| formula | space group | functional | states at the Fermi level [per eV per atom] |
|---|---|---|---|
| cubic Ba2RhCuGa6 | Fm-3m | ML-r²SCAN | 0.379 |
| monoclinic AlVSe4 | Cm | ML-r2SCAN+rVV10 | 0.229 |
| monoclinic NiRh2Au2 | C2/m | ML-r²SCAN | 0.88 |
| La5NiZn2 | Amm2 | ML-r²SCAN | 0.99 |
| rhombohedral VTaNi4Al2 | R-3m | ML-r²SCAN | 0.598 |
| orthorhombic Ca3Au4Al4 | Immm | ML-r²SCAN | 0.399 |
| tetragonal LaMgAs3Rh7 | P4/n | ML-r²SCAN | 0.518 |
| monoclinic CuAg2ZnGa | P2_1/m | ML-r²SCAN | 0.236 |
| cubic ordered Ga0.75Al0.25 | Pm-3m | ML-r²SCAN | 0.360 |
| HfMo6Ga6 | Amm2 | ML-r²SCAN | 0.540 |
| tetragonal Cr4Na2O | I4/mmm | ML-r²SCAN | 0.252 |
| tetragonal LaIrAl4Si2 | P4/mmm | ML-r²SCAN | 0.260 |
| triclinic Zn2InN | P1 | ML-r²SCAN | 0.157 |
| hexagonal ScNi2Al3 | P6/mmm | ML-r²SCAN | 0.407 |
| tetragonal ZrNiIn5 | P4/mmm | ML-r²SCAN | 0.432 |
| NbTi5Ru4 | P4/mmm | ML-r²SCAN | 0.469 |
| hexagonal Ca2PdCuAs2 | P-6m2 | ML-r²SCAN | 0.237 |
| tetragonal La2Cu3AuAs4 | P-4m2 | ML-r²SCAN | 0.232 |
| orthorhombic Ba2Mg | Fmmm | ML-r²SCAN | 1.03 |
| CrNbS3 | Cmcm | ML-r²SCAN | 0.215 |
| Sc4GaSi2As | P-6m2 | ML-r²SCAN | 0.474 |
| monoclinic La6Ru2Ir | C2/m | ML-r²SCAN | 0.79 |
| cubic YIrAs | P2_13 | ML-r²SCAN | 0.319 |
| tetragonal Sc2Al3 | P4/m | ML-r²SCAN | 0.610 |